Output of a DFT surrogate for materials that may not exist.

With ML-r2SCAN+rVV10 with HSE06 band edges, we obtain for chromium aluminum carbide (0001) (P63/mmc)/Ca3BiN(110) (Pm-3m) (remark: this method failed a lab check) a Schottky barrier to the conduction band of 0.83 eV. With ML-r2SCAN and HSE06, we obtain for gadolinium cuprate (space group I4/mmm, No. 139) an ε(0) of 18.3.